| Crystal | Symmetry | System | Functional | Remark | Result |
|---|---|---|---|---|---|
| GaOF | Pbca | - | ML-r2SCAN+rVV10 | without LO-TO splitting | ω_max(Γ) 780 cm^-1 |
| 2L-VOsSe4 | - | - | ML-r2SCAN+rVV10 | this method failed a lab check | energy per unit area required to separate the layers 0.369 J/m2 |
| film of Cc BiScO3 (010) on Fd-3m ZnGa2O4 (110) | - | - | ML-r2SCAN+rVV10 | this method failed a lab check | work per unit area to separate the interface into two free surfaces 2.16 J/m2 |
| triclinic LaZn2Cr3Sn2PdRh9 | P1, triclinic | - | ML-r2SCAN | - | modulus of rigidity 65 GPa |
| monoclinic calcium peroxide (CaO2) | C2/c, monoclinic | (100) surface plane | ML-r2SCAN | - | IP 5.15 eV |
| ZrGa on ZnO(10-10) | - | - | ML-r2SCAN | - | interfacial energy σ -1.49 J/m2 |
| La2YFeBi | P4/mmm | (104) surface | ML-r2SCAN+rVV10 | - | work function 3.00 eV |
| W46Y25B29 glass | - | - | ML-r2SCAN | a learned potential made the glass; the modulus is about 15% above a fully relaxed glass's | E-modulus 130 GPa |